Estimated by a model fitted to DFT

Pm-3m ScAl3(100) on P4/nmm TaMoN(001) was studied in estimated r2SCAN+rVV10, where its work of separation equals 1.8 J/m².
Within estimated r2SCAN+rVV10, an Al (111)/Mo5Si3 (101) stack (remark: this method has passed no lab check, and failed one on pairs that react) is found to have a work of separation of 3.33 J/m².